Estimated by a model fitted to DFT

Crystal  Functional  Remark  Work of separation [J/m²]
Pu2C3-type Y2C3(100) deposited on rock-salt NdS(100)  surrogate r²SCAN+rVV10  -  1.29
orthorhombic BaPd(111) deposited on tetragonal YB4(110)  surrogate r²SCAN+rVV10  -  2.94
Sc(0001)/ζ-Fe2N-type V2C(111) interface  surrogate r²SCAN+rVV10  this method has passed no lab check, and failed one on pairs that react  3.6
fcc Cu(111) deposited on tetragonal Cu2CdSiTe4(001)  surrogate r²SCAN+rVV10  this method failed a lab check: work of separation  1.16
tetragonal YSi2(001) deposited on cubic BaSnO3(100)  surrogate r²SCAN+rVV10  this method failed a lab check: work of separation  1.51
Fm-3m Co(110) on Pm-3m CoAl(100)  surrogate r²SCAN+rVV10  -  4.6
C15 YNi2(111) deposited on cubic LuMg(111)  surrogate r²SCAN+rVV10  -  3.53
bcc Ta(110) deposited on C40 TaGe2(10-11)  surrogate r²SCAN+rVV10  -  4.09
trigonal BaMg2P2(10-11) deposited on rhombohedral BaNiF6(11-20)  surrogate r²SCAN+rVV10  -  2.18
Pt(001) on NbO(110) (niobium monoxide structure)  surrogate r²SCAN+rVV10  this method has passed no lab check, and failed one on pairs that react  3.91
P42/mnm CoGa3(100) on Fm-3m Xe(100)  surrogate r²SCAN+rVV10  this method failed a lab check: work of separation  0.22
Co(0001)/orthorhombic perovskite-type SrHfO3(001) interface  surrogate r²SCAN+rVV10  this method failed a lab check: a work of adhesion's change between two substrates  1.55